Properties predicted by machine learning for known or invented materials (not first-principles results).

ML-r²SCAN run on VAu in C2/m, no. 12 finished: Drude plasma energy ħΩ_p = 3.50 eV